Neural-network predictions for possibly hypothetical materials (not first-principles results).

According to ML-r2SCAN+rVV10, Al₉Sb₇Te₃ (P1̄, #2) has a hole eff. mass of 0.6 m_e.

At the ML-r2SCAN+rVV10 level, BaY₂Te₄ (Cmcm, #63) shows a hole eff. mass of 0.6 m_e.

At the ML-r²SCAN level, ZnSnNb2O8 (P2) shows a hole eff. mass of 4 m_e.

At the ML-r²SCAN level, LaReCdH₆ (F4̄3m, #216) shows a hole eff. mass of 4 m_e.

At the ML-r²SCAN level, Cs2CeW3O12 (P-42m) shows a hole eff. mass of 2.5 m_e.

At the ML-r2SCAN+U+rVV10 level, CsGeBr3 (P63/mmc) shows a hole eff. mass of 0.4 m_e.

At the ML-r2SCAN+rVV10 level, BaAg₂SiTeS₃ (Cm, #8) shows a hole eff. mass of 0.5 m_e.

At the ML-r2SCAN+U level, Ca₃Fe₄V₆Te₂₄ (P1̄, #2) shows a hole eff. mass of 2.3 m_e.